Surrogate-model predictions

compound	functional	remark	work of separation [J m-2]
Ag(111) (Fm3̄m)/KBiS₂(112̄0) (R3̄m) junction	surrogate r²SCAN+rVV10	this method failed a lab check: work of separation	0.72
Pnma PtSi(101) on Fddd TiSi2(001)	surrogate r²SCAN+rVV10	-	3.22
AlB₂(0001) (P6/mmm)/MoS₂(0001) (P6₃/mmc) junction	surrogate r²SCAN+rVV10	this method failed a lab check: work of separation	0.48
Cu(110) (Fm3̄m)/HoTl(100) (Pm3̄m) junction	surrogate r²SCAN+rVV10	-	3.27
Co₂MnSn(111) (Fm3̄m)/YGe₃(021) (Cmcm) junction	surrogate r²SCAN+rVV10	-	3.55
MnIr(110) (P4/mmm)/Ir(100) (Fm3̄m) junction	surrogate r²SCAN+rVV10	-	5.64
Pm-3m HfRu(111) on Pnma Ni2Ge(101)	surrogate r²SCAN+rVV10	-	4.04
I41/amd Mo2N(001) on Fm-3m Co(100)	surrogate r²SCAN+rVV10	-	3.73
LaMg₂(111) (Fd3̄m)/Ga₄GeO₈(201̄) (C2/m) junction	surrogate r²SCAN+rVV10	this method failed a lab check: work of separation	1.33
WC(101̄0) (P6̄m2)/PdAs₂(100) (Pa3̄) junction	surrogate r²SCAN+rVV10	-	2.03
BaPdS₂(110) (Cmcm)/InN(112̄0) (P6₃mc) junction	surrogate r²SCAN+rVV10	-	0.93
Fm-3m TiC(100) on P63/mmc Hf(10-10)	surrogate r²SCAN+rVV10	-	3.85
SiTe₂(0001) (P3̄m1)/Mo₃Si(110) (Pm3̄n) junction	surrogate r²SCAN+rVV10	-	3.11
Cu(100) (Fm3̄m)/InTe(100) (Fm3̄m) junction	surrogate r²SCAN+rVV10	-	1.49
Al(001) on TiSi2(001) (C54 structure)	surrogate r²SCAN+rVV10	this method has passed no lab check, and failed one on pairs that react	2.5
KNbO₃(100) (Amm2)/InP(100) (F4̄3m) junction	surrogate r²SCAN+rVV10	-	0.71